ML-r²SCAN gives Co5SnP in No. 123 a bare plasma frequency ωpl of 3.15 eV.
ML-r²SCAN, from the Fermi surface gives KBa3Ti2Ta2O12 in No. 166 a mean plasma energy ħω_p of 1.74 eV.